Values estimated by a neural network for possibly hypothetical materials (not first-principles results).

With ML-r²SCAN, we obtain for Y4CuAgGa2 (R-3m) a density of states at the Fermi energy of 0.570 per eV per atom.
With ML-r²SCAN, we obtain for Al2Pd3Sr (No. 123) an average interband ε₂ between 800 and 2500 nm of 35.0.
Calculations on Nb4Ge2S9O3 (No. 225) with ML-r2SCAN+U and HSE06 yield a max. polar LO freq. of 680 cm-1.
With ML-r²SCAN, we obtain for a neutral Ca vacancy in CaRh2B2 (Fddd) (Ca-rich) a change in total magnetic moment of 0.00 μ_B.
With ML-r²SCAN, we obtain for In2SbO3 (No. 4) a cohesive energy of the solid of 4.04 eV/atom.
With ML-r2SCAN+U, we obtain for NiCa2Te4O10F2 (No. 2) (at 300 K) a constant-volume heat capacity of 2.22 MJ/(m³ K).
Calculations on Ta2MgO6 (No. 150) (at 300 K) with ML-r²SCAN yield a κ_lat (c axis) of 8.8 W/m-K.
With ML-HSE, we obtain for SnICl (No. 62) a predicted band-gap energy (incl. SOC) of 2.81 eV.
Calculations on a neutral O vacancy in Ni(ClO4)2 (Pa-3) (O-rich) with ML-r2SCAN+U yield a change in total magnetic moment of 0.01 μ_B.
With ML-r²SCAN, we obtain for ONbAlC (No. 164) an energy of the lowest plasmon mode of 14.3 eV.
Calculations on Y2VMoPt12 (Pm) with ML-r²SCAN yield a magnitude of the spin polarization at the Fermi level of 3.1 %.
With ML-r2SCAN+rVV10, we obtain for a tetragonal Ni2B(110)/1:2 ordered perovskite Ba3MgNb2O9(11-20) junction a shortest nearest-neighbour distance across the interface of 1.85 Å.
With ML-r2SCAN+rVV10, we obtain for La4SbS3 (No. 194) a real part of the dielectric constant at a wavelength of 633 nm of 0.6.
With ML-r²SCAN, we obtain for AuPt4Sc5 (No. 123) a cohesive energy including spin-orbit coupling of 5.63 eV/atom.
With ML-r2SCAN+rVV10, we obtain for Bi2Sn2Hg (No. 127) a N(E_F) of 0.457 per eV per atom.
With ML-r2SCAN+rVV10, we obtain for SiPLaOx glass (Si:P:La = 58:37:5) (remark: a learned potential made the glass) a mean number of nearest neighbours around a cation of 4.17.